## largely disordered IrPb/a-HfO₂
ML-r²SCAN results
remark: a learned potential made the glass; this method failed a lab check
gate electrode EWF: 4.30 eV

## Tl₃Al/a-Al₂O₃
ML-r²SCAN results
remark: a learned potential made the glass; this method failed a lab check
gate electrode EWF: 3.71 eV

## largely disordered ScNb/a-Al₂O₃, interfacial oxygen 7 nm⁻²
ML-r²SCAN results
remark: a learned potential made the glass; this method failed a lab check
gate electrode EWF: 3.23 eV

## Zn₃Ir/a-HfSiO₄
ML-r²SCAN results
remark: a learned potential made the glass; this method failed a lab check
gate electrode EWF: 4.06 eV

## Pb3Pt on amorphous Al2O3 with 4.5 O/nm² between them
ML-r²SCAN results
remark: a learned potential made the glass; this method failed a lab check
gate electrode EWF: 4.87 eV

## WNi/a-HfO₂
ML-r²SCAN results
remark: a learned potential made the glass; this method failed a lab check
gate electrode EWF: 4.13 eV

## crystalline WN/a-HfO₂, interfacial oxygen 4.5 nm⁻²
ML-r²SCAN results
remark: a learned potential made the glass; this method failed a lab check
gate electrode EWF: 4.71 eV

## Ca₃Au/a-HfO₂, interfacial oxygen 7 nm⁻²
ML-r²SCAN results
remark: a learned potential made the glass; this method failed a lab check
gate electrode EWF: 3.46 eV

## crystalline Rh₃TaN₄/a-ZrO₂
ML-r²SCAN results
remark: a learned potential made the glass; this method failed a lab check
gate electrode EWF: 4.18 eV

## crystalline Nb₃ZrN₄/a-HfSiO₄
ML-r²SCAN results
remark: a learned potential made the glass; this method failed a lab check
gate electrode EWF: 4.28 eV

## crystalline HfAlN₂/a-Al₂O₃, interfacial oxygen 7 nm⁻²
ML-r²SCAN results
remark: a learned potential made the glass; this method failed a lab check
gate electrode EWF: 4.67 eV

## largely disordered NiTl/a-ZrO₂, interfacial oxygen 4.5 nm⁻²
ML-r²SCAN results
remark: a learned potential made the glass; this method failed a lab check
gate electrode EWF: 4.69 eV

## crystalline Hf₃ZrC₄/a-Al₂O₃, interfacial oxygen 2 nm⁻²
ML-r²SCAN results
remark: a learned potential made the glass; this method failed a lab check
gate electrode EWF: 3.65 eV

## SnTa/a-SiO₂
ML-r²SCAN results
remark: a learned potential made the glass; this method failed a lab check
gate electrode EWF: 4.47 eV

## crystalline Ta₃MoN₄/a-HfO₂, interfacial oxygen 2 nm⁻²
ML-r²SCAN results
remark: a learned potential made the glass; this method failed a lab check
gate electrode EWF: 5.09 eV

## HfBa/a-SiO₂
ML-r²SCAN results
remark: a learned potential made the glass; this method failed a lab check
gate electrode EWF: 2.80 eV

## crystalline IrW/a-HfO₂, interfacial oxygen 7 nm⁻²
ML-r²SCAN results
remark: a learned potential made the glass; this method failed a lab check
gate electrode EWF: 5.33 eV

## YAg/a-ZrO₂
ML-r²SCAN results
remark: a learned potential made the glass; this method failed a lab check
gate electrode EWF: 3.57 eV

## OsSi/a-HfO₂, interfacial oxygen 2 nm⁻²
ML-r²SCAN results
remark: a learned potential made the glass; this method failed a lab check
gate electrode EWF: 4.38 eV

## largely disordered Pb₃Ti/a-Al₂O₃
ML-r²SCAN results
remark: a learned potential made the glass; this method failed a lab check
gate electrode EWF: 3.91 eV

## Ir3Zr on amorphous HfO2
ML-r²SCAN results
remark: a learned potential made the glass; this method failed a lab check
gate electrode EWF: 4.28 eV

## Ti3Lu on amorphous Al2O3
ML-r²SCAN results
remark: a learned potential made the glass; this method failed a lab check
gate electrode EWF: 3.49 eV

## RhTi/a-HfO₂
ML-r²SCAN results
remark: a learned potential made the glass; this method failed a lab check
gate electrode EWF: 3.82 eV

## crystalline VWN₂/a-ZrO₂, interfacial oxygen 4.5 nm⁻²
ML-r²SCAN results
remark: a learned potential made the glass; this method failed a lab check
gate electrode EWF: 4.79 eV

## Ti3Co on amorphous ZrO2
ML-r²SCAN results
remark: a learned potential made the glass; this method failed a lab check
gate electrode EWF: 3.74 eV

## GaZr/a-HfO₂
ML-r²SCAN results
remark: a learned potential made the glass; this method failed a lab check
gate electrode EWF: 3.63 eV

## Ir₃W/a-Al₂O₃
ML-r²SCAN results
remark: a learned potential made the glass; this method failed a lab check
gate electrode EWF: 4.80 eV

## HfSc/a-SiO₂
ML-r²SCAN results
remark: a learned potential made the glass; this method failed a lab check
gate electrode EWF: 3.39 eV

## Mo3Ir on amorphous Al2O3 with 7 O/nm² between them
ML-r²SCAN results
remark: a learned potential made the glass; this method failed a lab check
gate electrode EWF: 5.07 eV

## Hf₃Mg/a-ZrO₂
ML-r²SCAN results
remark: a learned potential made the glass; this method failed a lab check
gate electrode EWF: 3.61 eV

## OsBe/a-HfO₂
ML-r²SCAN results
remark: a learned potential made the glass; this method failed a lab check
gate electrode EWF: 4.00 eV

## Rh₃Ca/a-Al₂O₃
ML-r²SCAN results
remark: a learned potential made the glass; this method failed a lab check
gate electrode EWF: 3.66 eV